Estimates for ideal, clean interfaces

NiAs (101̄0) on a TiSi₂ (021) (Cmcm) substrate
functional: ML-r2SCAN+rVV10
interface separation energy: 2.2 J/m²

HfRu (100) on a K₂PdCl₄ (111) substrate
functional: ML-r2SCAN+rVV10
remark: this method failed a lab check: work of separation
interface separation energy: 2.6 J/m²

Sn (100) coating on ReO₃ (110)
functional: ML-r2SCAN+rVV10
remark: this method has passed no lab check, and failed one on pairs that react
work of interfacial separation per unit area: 0.6 J/m²

hexagonal La (0001) on a MoC (112̄0) substrate
functional: ML-r2SCAN+rVV10
interface separation energy: 3.2 J/m²

BiInO₃ (010) on a SrN₆ (011) substrate
functional: ML-r2SCAN+rVV10
interface separation energy: 1 J/m²

Au (001) coating on MoC (101̄1)
functional: ML-r2SCAN+rVV10
remark: this method has passed no lab check, and failed one on pairs that react
work of interfacial separation per unit area: 2.9 J/m²

FeNi₃ (110) on a TmAu (111) substrate
functional: ML-r2SCAN+rVV10
interface separation energy: 3.3 J/m²

Cd(0001) on Y2Si2O7(110) (thortveitite structure)
functional: ML-r2SCAN+rVV10
remark: this method failed a lab check: a work of adhesion's change between two substrates
work of interfacial separation per unit area: 0.6 J/m²